{"compound": "ZrCoAl intermetallic", "space_group": "#189", "method": "ML-r2SCAN", "absorptive part of the interband relative permittivity at 0.5 eV": 44.5}
{"compound": "rhodium gallium germanide (Rh4Ga3Ge)", "space_group": "#123", "method": "ML-r2SCAN", "absorptive part of the interband relative permittivity at 0.5 eV": 31.4}
{"compound": "Sc15Al7Fe5Pd7 intermetallic", "space_group": "#8", "method": "ML-r2SCAN", "absorptive part of the interband relative permittivity at 0.5 eV": 68}
{"compound": "HfNi2Mo8 intermetallic", "space_group": "#12", "method": "ML-r2SCAN", "absorptive part of the interband relative permittivity at 0.5 eV": 129}